K2Fe3(HPO3)4 [#166] by ML-r2SCAN+U shifted to the HSE06 gap => static index of refraction (electronic only) 1.68
C13H11ClO4 [#2] by ML-r2SCAN+rVV10 shifted to the HSE06 gap => static index of refraction (electronic only) 1.80
Pb2CaBr6 [#12] by ML-r2SCAN+U+rVV10 shifted to the HSE06 gap => static index of refraction (electronic only) 2.08
YBiO2F2 [#115] by ML-r2SCAN shifted to the HSE06 gap+SOC => static index of refraction (electronic only) 2.07
ZnCoTe2O8 [Cmmm] by ML-r2SCAN+U shifted to the HSE06 gap => static index of refraction (electronic only) 2.10
SrTiO3 [Cmc21] by ML-r2SCAN shifted to the HSE06 gap => static index of refraction (electronic only) 2.19
Rb2SnBr4 [#65] by ML-r2SCAN+rVV10 shifted to the HSE06 gap => static index of refraction (electronic only) 1.81
C14H18N4Se2 [#2] by ML-r2SCAN+rVV10 shifted to the HSE06 gap => static index of refraction (electronic only) 1.87
Sr6Lu3VRu3O21 [P3] by ML-r2SCAN shifted to the HSE06 gap => static index of refraction (electronic only) 2.45
C18H22I2N2O7 [C2] by ML-r2SCAN+rVV10 shifted to the HSE06 gap => static index of refraction (electronic only) 1.75
NaTiFe2Si2O6 [#13] by ML-r2SCAN+U shifted to the HSE06 gap => static index of refraction (electronic only) 2.23
AtMoH2Cl8 [#2] by ML-r2SCAN+U+rVV10 shifted to the HSE06 gap => static index of refraction (electronic only) 2.22
HfZrTi2O7 [Pmma] by ML-r2SCAN+U shifted to the HSE06 gap => static index of refraction (electronic only) 2.26
Rb2SiSe4 [#12] by ML-r2SCAN shifted to the HSE06 gap+SOC => static index of refraction (electronic only) 2.13
K3PrSb2O6 [P-3m1] by ML-r2SCAN shifted to the HSE06 gap => static index of refraction (electronic only) 1.85
NdWO4F [P21/c] by ML-r2SCAN shifted to the HSE06 gap => static index of refraction (electronic only) 1.89